Predictions of a model fitted to DFT for known or invented materials (not calculations).

With ML-r2SCAN, we obtain for Re2PdGa [P-1] a d ln μ/d ln V of the magnetic moment μ of 4.26.
With ML-r2SCAN+U+rVV10, we obtain for NiPdCl6 [P-31c] a d ln μ/d ln V of the magnetic moment μ of -0.03.
With ML-r2SCAN+U, we obtain for Na2CrFeBi4O12 [P1] a d ln μ/d ln V of the magnetic moment μ of 0.09.
With ML-r2SCAN+U, we obtain for Ca2Mn(PO4)2 [P-1] a d ln μ/d ln V of the magnetic moment μ of 0.04.
Calculations on Sr4Ca2Cr3Fe3O15 [Imm2] with ML-r2SCAN+U yield a d ln μ/d ln V of the magnetic moment μ of 0.18.
Calculations on Ba8Zn2Cr5Sn2 [P6mm] with ML-r2SCAN yield a d ln μ/d ln V of the magnetic moment μ of 0.40.
Calculations on NiMgO2 [I41/amd] with ML-r2SCAN+U yield a d ln μ/d ln V of the magnetic moment μ of 0.05.
Calculations on Nb6NiSb2 [R-3] with ML-r2SCAN yield a d ln μ/d ln V of the magnetic moment μ of 5.94.